Properties predicted by machine learning for materials that may not exist (not first-principles results)

Q: What does ML-HSE06+SOC give for Al0.6875Ga0.3125As/ZnSe on InP(110) (remark: this method failed a lab check)?
A: The hole barrier from the first layer into the second is 0.64 eV.

Task: estimate the ML-HSE06+SOC result for Zn0.1875Cd0.8125Te/InSb on CdTe(001) (remark: this method failed a lab check).
Answer: hole barrier from the first layer into the second -0.66 eV

Q: What does ML-HSE06+SOC give for the In₀.₆₂₅Ga₀.₃₇₅As₀.₉₃₇₅Sb₀.₀₆₂₅–In₀.₁₈₇₅Al₀.₈₁₂₅As₀.₆₈₇₅Sb₀.₃₁₂₅ heterointerface, pseudomorphic on Al₀.₅₆₂₅Ga₀.₄₃₇₅Sb(001) (remark: this method failed a lab check)?
A: The hole barrier from the first layer into the second is 0.14 eV.

Task: estimate the ML-HSE06+SOC result for Hg0.5625Mg0.4375Se0.1875Te0.8125/Hg0.5Zn0.0625Cd0.4375Te on CdTe(001) (remark: this method failed a lab check).
Answer: hole barrier from the first layer into the second -0.26 eV

Task: estimate the ML-HSE06+SOC result for the AlAs₁₋ₓPₓ (x = 0.9375)–GaP heterointerface, pseudomorphic on GaAs₀.₀₆₂₅P₀.₉₃₇₅(001) (remark: this method failed a lab check).
Answer: hole barrier from the first layer into the second -0.55 eV

Q: What does ML-HSE06+SOC give for the In₀.₅Ga₀.₅As₀.₉₃₇₅P₀.₀₆₂₅–AlAs heterointerface, pseudomorphic on InP(001) (remark: this method failed a lab check)?
A: The hole barrier from the first layer into the second is 0.38 eV.

Q: What does ML-HSE06+SOC give for the AlₓGa₁₋ₓAs (x = 0.9375)–ZnS₁₋ₓSeₓ (x = 0.75) heterointerface, pseudomorphic on InP(001) (remark: this method failed a lab check)?
A: The hole barrier from the first layer into the second is 0.48 eV.

Q: What does ML-HSE06+SOC give for the GaAs₁₋ₓSbₓ (x = 0.3125)–InₓAl₁₋ₓAs (x = 0.875) heterointerface, pseudomorphic on InP(110) (remark: this method failed a lab check)?
A: The hole barrier from the first layer into the second is 0.25 eV.

Task: estimate the ML-HSE06+SOC result for the Si₁₋ₓSnₓ (x = 0.03125)–In₀.₆₂₅Ga₀.₃₇₅As₀.₁₈₇₅P₀.₈₁₂₅ heterointerface, pseudomorphic on Si₀.₈₇₅Ge₀.₁₂₅(001) (remark: this method failed a lab check).
Answer: hole barrier from the first layer into the second -0.13 eV

Q: What does ML-HSE06+SOC give for In0.3125Ga0.6875P/GaAs0.375P0.625 on In0.25Al0.75As(001) (remark: this method failed a lab check)?
A: The hole barrier from the first layer into the second is -0.23 eV.

Task: estimate the ML-HSE06+SOC result for the InₓGa₁₋ₓSb (x = 0.3125)–InₓGa₁₋ₓSb (x = 0.0625) heterointerface, pseudomorphic on GaSb(001) (remark: this method failed a lab check).
Answer: hole barrier from the first layer into the second 0.09 eV

Task: estimate the ML-HSE06+SOC result for Zn0.5625Cd0.4375S0.6875Se0.3125/Hg0.4375Zn0.5625S on ZnSe(001) (remark: this method failed a lab check).
Answer: hole barrier from the first layer into the second -0.06 eV

Task: estimate the ML-HSE06+SOC result for InAs0.8125Sb0.1875/In0.8125Al0.1875As0.5625P0.4375 on Al0.8125Ga0.1875Sb(001) (remark: this method failed a lab check).
Answer: hole barrier from the first layer into the second 0.26 eV

Task: estimate the ML-HSE06+SOC result for the MgO–AlₓGa₁₋ₓN (x = 0.5) heterointerface, pseudomorphic on InN(0001) (remark: this method failed a lab check).
Answer: hole barrier from the first layer into the second -0.50 eV

Q: What does ML-HSE06+SOC give for the AlAs₁₋ₓPₓ (x = 0.9375)–AlₓGa₁₋ₓAs (x = 0.25) heterointerface, pseudomorphic on InP(001) (remark: this method failed a lab check)?
A: The hole barrier from the first layer into the second is -0.63 eV.

Q: What does ML-HSE06+SOC give for the AlAs₁₋ₓSbₓ (x = 0.6875)–AlSb heterointerface, pseudomorphic on GaSb(001) (remark: this method failed a lab check)?
A: The hole barrier from the first layer into the second is -0.11 eV.

Q: What does ML-HSE06+SOC give for the HgₓMg₁₋ₓS (x = 0.0625)–GaAs heterointerface, pseudomorphic on GaAs(001) (remark: this method failed a lab check)?
A: The hole barrier from the first layer into the second is -2.20 eV.

Q: What does ML-HSE06+SOC give for Cd0.125Mg0.875S/In0.25Al0.75As on GaAs(001) (remark: this method failed a lab check)?
A: The hole barrier from the first layer into the second is -2.17 eV.

Q: What does ML-HSE06+SOC give for the GaAs₁₋ₓPₓ (x = 0.5)–InₓAl₁₋ₓP (x = 0.375) heterointerface, pseudomorphic on Ge(110) (remark: this method failed a lab check)?
A: The hole barrier from the first layer into the second is 0.63 eV.

Task: estimate the ML-HSE06+SOC result for the ZnTe–ZnₓCd₁₋ₓSe (x = 0.375) heterointerface, pseudomorphic on InP(001) (remark: this method failed a lab check).
Answer: hole barrier from the first layer into the second 0.98 eV

Q: What does ML-HSE06+SOC give for the ZnS₁₋ₓSeₓ (x = 0.75)–In₀.₀₆₂₅Al₀.₂₅Ga₀.₆₈₇₅As₀.₇₅P₀.₂₅ heterointerface, pseudomorphic on GaAs(001) (remark: this method failed a lab check)?
A: The hole barrier from the first layer into the second is -0.79 eV.

Q: What does ML-HSE06+SOC give for the In₀.₆₂₅Al₀.₁₈₇₅Ga₀.₁₈₇₅As–In₀.₁₈₇₅Al₀.₈₁₂₅As₀.₅P₀.₅ heterointerface, pseudomorphic on InP(001) (remark: this method failed a lab check)?
A: The hole barrier from the first layer into the second is 0.36 eV.

Task: estimate the ML-HSE06+SOC result for the AlAs₁₋ₓSbₓ (x = 0.25)–In₀.₃₇₅Al₀.₅Ga₀.₁₂₅P₀.₉₃₇₅Sb₀.₀₆₂₅ heterointerface, pseudomorphic on GaAs(110) (remark: this method failed a lab check).
Answer: hole barrier from the first layer into the second 0.47 eV

Q: What does ML-HSE06+SOC give for the InₓGa₁₋ₓAs (x = 0.5625)–AlAs heterointerface, pseudomorphic on InP(001) (remark: this method failed a lab check)?
A: The hole barrier from the first layer into the second is 0.41 eV.